These calculated values have been blurred a little, so none is exact.

With approximate DFT-HSE06, the Eb (positive means attraction) for (N_C-O_C)^1+ from N_C^1+ + O_C^0 for the N_C-O_C complex in 4H-SiC is about 0.30 eV.
The predicted Eb (positive means attraction) for Fermi level in the middle of the gap for the Mg_Zn-H_i complex in wurtzite ZnO (P6_3mc, hexagonal), using approximate DFT-HSE06, is -0.02 eV.
The short answer is that the approximate DFT-r2SCAN Eb (positive means attraction) for (Al_Si-B_C)^2- from Al_Si^1- + B_C^1- for the Al_Si-B_C complex in 3C-SiC (F-43m, cubic) is -1.17 eV.
Note that the approximate DFT-HSE06 Eb (positive means attraction) for (B_Al-N_i)^3- from B_Al^0 + N_i^3- for the B_Al-N_i complex in wurtzite AlN (P6_3mc, hexagonal) (remark: the host may rearrange around B_Al–N_i(-3); B_Al–N_i(-3) may not be converged) is about 1.1 eV.
Applied to the V_O-V_Zr complex in monoclinic ZrO2 (P2_1/c, monoclinic) (remark: the host may rearrange around v_O–v_Zr(0); the host may rearrange around v_Zr(-2); v_Zr can rearrange into a lower defect), approximate PBE0 gives the Eb (positive means attraction) for (V_O-V_Zr)^0 from V_O^2+ + V_Zr^2- as about 2.04 eV.
The Eb (positive means attraction) for (Si_N-Ti_Si)^2- from Si_N^1- + Ti_Si^1- for the Si_N-Ti_Si complex in β-Si3N4, according to approximate PBE0, is about -0.54 eV.
The table lists the approximate DFT-HSE06 Eb (positive means attraction) for Fermi level in the middle of the gap for the Ca_Ga-F_N complex in wurtzite GaN (P6_3mc, hexagonal) as about 2.1 eV.
